Surrogate-model predictions for possibly hypothetical materials (not simulated directly)

ML-PBEsol run on AsCdLi6O24V5Zn5 (space group P1, No. 1) finished: shear modulus = 25.9 GPa